Estimates for ideal, clean interfaces

According to ML-estimated r2SCAN+rVV10, Amm2 BaTiO3(010) on Pnma CaSnO3(001) has a work of separation (WoS) of 2.7 J/m^2.
According to ML-estimated r2SCAN+rVV10, Sc(0001) in contact with W-terminated W₂B(001) (CuAl2 type) (remark: this method has passed no lab check, and failed one on pairs that react) has an interfacial cleavage energy of 4.5 J/m^2.
According to ML-estimated r2SCAN+rVV10, P-31c Ti6O(0001) on R-3 ZnGeO3(0001) (remark: this method failed a lab check: work of separation) has a work of separation (WoS) of 2.5 J/m^2.
According to ML-estimated r2SCAN+rVV10, PtSi(011) deposited on TaS₂(0001) has a work of separation (WoS) of 1.4 J/m^2.
According to ML-estimated r2SCAN+rVV10, Cmcm Hf3AlN(021) on I4/mcm Nb5Si3(100) has a work of separation (WoS) of 3.9 J/m^2.
According to ML-estimated r2SCAN+rVV10, Rb₂HgO₂(110) deposited on BaTe₂(100) has a work of separation (WoS) of 0.4 J/m^2.
According to ML-estimated r2SCAN+rVV10, Pm-3m TaIr3(100) on I41/amd YSi2(101) has a work of separation (WoS) of 5 J/m^2.
At the ML-estimated r2SCAN+rVV10 level, Fe(110) deposited on La₃TaO₇(110) (remark: this method failed a lab check: work of separation) shows a work of separation (WoS) of 1.2 J/m^2.
At the ML-estimated r2SCAN+rVV10 level, Fd-3m Bi2Ir2O7(100) on I4/mmm MoSi2(001) shows a work of separation (WoS) of 2.6 J/m^2.
According to ML-estimated r2SCAN+rVV10, CoPt(100) deposited on TaRu(110) has a work of separation (WoS) of 5.1 J/m^2.
According to ML-estimated r2SCAN+rVV10, LiPd(0001) deposited on La₁₀Si₈O₃(101̄0) has a work of separation (WoS) of 2.8 J/m^2.
According to ML-estimated r2SCAN+rVV10, InP(110) deposited on TiS₃(001) has a work of separation (WoS) of 0.3 J/m^2.
At the ML-estimated r2SCAN+rVV10 level, Pnma HfSi(210) on I4/mmm TiGa3(101) shows a work of separation (WoS) of 2.6 J/m^2.
At the ML-estimated r2SCAN+rVV10 level, SrHfO₃(101) deposited on K₂MgH₄(001) shows a work of separation (WoS) of 1.5 J/m^2.
According to ML-estimated r2SCAN+rVV10, Fm-3m LiF(100) on I-42m Ag2ZnSnS4(001) has a work of separation (WoS) of 0.3 J/m^2.
According to ML-estimated r2SCAN+rVV10, RbTmO₂(0001) deposited on cubic GaN(110) has a work of separation (WoS) of 0.5 J/m^2.
At the ML-estimated r2SCAN+rVV10 level, TiSi₂(010) [Fddd] deposited on monoclinic MoO₂(101̄) shows a work of separation (WoS) of 2.6 J/m^2.
According to ML-estimated r2SCAN+rVV10, Cd(0001) deposited on Ga₂AsP(001) [zincblende (100)] (remark: this method failed a lab check: work of separation) has a work of separation (WoS) of 1.1 J/m^2.
According to ML-estimated r2SCAN+rVV10, C2/m CuAl(10-1) on P3121 AlPO4(0001) (remark: this method failed a lab check: work of separation) has a work of separation (WoS) of 1.7 J/m^2.
According to ML-estimated r2SCAN+rVV10, Nb₄N₅(001) deposited on Ir(111) has a work of separation (WoS) of 3.1 J/m^2.
At the ML-estimated r2SCAN+rVV10 level, PrOBr(001) deposited on PrBr₃(101̄1) shows a work of separation (WoS) of 0.3 J/m^2.
According to ML-estimated r2SCAN+rVV10, ScS(100) deposited on AgYTe₂(001) (remark: this method failed a lab check: work of separation) has a work of separation (WoS) of 0.5 J/m^2.
According to ML-estimated r2SCAN+rVV10, Mo₃Si(100) deposited on InSe(0001) [P6₃/mmc] (remark: this method failed a lab check: work of separation) has a work of separation (WoS) of 1.8 J/m^2.
At the ML-estimated r2SCAN+rVV10 level, Pm-3m Ti3AlC(110) on R-3m B6P(01-12) (remark: this method failed a lab check: work of separation) shows a work of separation (WoS) of 4 J/m^2.
According to ML-estimated r2SCAN+rVV10, Ag(111) in contact with KMgF₃(110) (cubic perovskite type) (remark: this method failed a lab check: a work of adhesion's change between two substrates) has an interfacial cleavage energy of 0.4 J/m^2.
According to ML-estimated r2SCAN+rVV10, V₃S(110) deposited on TbTe(100) has a work of separation (WoS) of 1.6 J/m^2.
At the ML-estimated r2SCAN+rVV10 level, FeAl₆(111) deposited on Yb(111) shows a work of separation (WoS) of 2.1 J/m^2.
At the ML-estimated r2SCAN+rVV10 level, Fm-3m ThN(100) on Fm-3m NaI(100) (remark: this method failed a lab check: work of separation) shows a work of separation (WoS) of 0.4 J/m^2.
At the ML-estimated r2SCAN+rVV10 level, P63/mmc Hf(10-10) on P63mc GaN(11-20) (remark: this method failed a lab check: work of separation) shows a work of separation (WoS) of 3.3 J/m^2.
At the ML-estimated r2SCAN+rVV10 level, Nb₄O₅(100) deposited on Rb₂O(110) (remark: this method failed a lab check: work of separation) shows a work of separation (WoS) of 2.9 J/m^2.
According to ML-estimated r2SCAN+rVV10, AuZn(100) deposited on OsSb₂(101) (remark: this method failed a lab check: work of separation) has a work of separation (WoS) of 2.1 J/m^2.
According to ML-estimated r2SCAN+rVV10, TaTe₂(201̄) deposited on CrSb(0001) has a work of separation (WoS) of 1.1 J/m^2.